Surrogate-model predictions

estimated r²SCAN+rVV10 run on orthorhombic Nb2C(201) on cubic LaSn3(100) finished: work of separation = 2.74 J/m²
estimated r²SCAN+rVV10 run on I4/m Nb5Se4(100) on P4132 Nb3Al2C(100) finished: work of separation = 1.39 J/m²
estimated r²SCAN+rVV10 run on cubic NbN(100) on tetragonal BaNb7O9(001) finished: work of separation = 1.19 J/m²
estimated r²SCAN+rVV10 run on trigonal MgO2H2(0001) on cubic PbTe(111) finished: work of separation = 0.26 J/m²
estimated r²SCAN+rVV10 run on P63/mmc Zn(0001) on P21/c Co2Al9(101) finished: work of separation = 2.23 J/m²
estimated r²SCAN+rVV10 run on tetragonal V8N(110) on tetragonal AgGaSe2(101) (remark: this method failed a lab check: work of separation) finished: work of separation = 2.99 J/m²
estimated r²SCAN+rVV10 run on P63/mmc Be(0001) on C2/m Ni3Sn4(100) finished: work of separation = 2.77 J/m²
estimated r²SCAN+rVV10 run on fcc Pd(100) on tetragonal BaNb4O6(100) finished: work of separation = 3.51 J/m²
estimated r²SCAN+rVV10 run on fcc Cu(100) on orthorhombic YF3(111) (remark: this method failed a lab check: work of separation) finished: work of separation = 0.6 J/m²
estimated r²SCAN+rVV10 run on cubic V3Si(111) on rhombohedral Sr2NI(0001) (remark: this method failed a lab check: work of separation) finished: work of separation = 0.78 J/m²
estimated r²SCAN+rVV10 run on tetragonal Sr4As2O(001) on tetragonal K2UO4(001) finished: work of separation = 0.53 J/m²
estimated r²SCAN+rVV10 run on tetragonal ZrSiS(001) on cubic Ta3Al2C(100) finished: work of separation = 1.83 J/m²